monoclinic ThBaO3 in P2_1/m / ML-r2SCAN / valence-band hole effective mass: 2.5 m_0
trigonal As2Al2Se5 in P-3m1 / ML-r2SCAN+rVV10 / valence-band hole effective mass: 0.6 m_0
hexagonal N18H13Br2Cl in P-62c / ML-r2SCAN+rVV10 / valence-band hole effective mass: 12 m_0
monoclinic SnBaGeO5 in C2/c / ML-r2SCAN / valence-band hole effective mass: 3.2 m_0
Co2V3W(PO4)6 in P1 / ML-r2SCAN+U / valence-band hole effective mass: 22 m_0
triclinic C8H10O3 in P-1 / ML-r2SCAN+rVV10, averaged at 300 K / average effective mass of holes: 7 m_0
Cs2SbF5 in P21/c / ML-r2SCAN / valence-band hole effective mass: 13 m_0
Cs2NiBi2 in Cmcm / ML-r2SCAN+rVV10 / valence-band hole effective mass: 3.0 m_0
trigonal Sn2CaO6 in P-31m / ML-r2SCAN / valence-band hole effective mass: 5 m_0
monoclinic RhScLa2S6 in P2_1/c / ML-r2SCAN / valence-band hole effective mass: 1.3 m_0
Sr2MnScO5 in P21/c / ML-r2SCAN+U / valence-band hole effective mass: 7 m_0
triclinic As2S3 in P-1 / ML-r2SCAN+rVV10 / valence-band hole effective mass: 1.3 m_0
monoclinic C32H24N2O2 in C2 / ML-r2SCAN+rVV10 / valence-band hole effective mass: 8 m_0
monoclinic RhIrNaF7 in C2 / ML-r2SCAN / valence-band hole effective mass: 10 m_0
monoclinic PuBiTl2Te4 in C2 / ML-r2SCAN+rVV10 / valence-band hole effective mass: 1.3 m_0
Cs13InAg6Sb6As4 in Pmm2 / ML-r2SCAN+rVV10 / valence-band hole effective mass: 1.7 m_0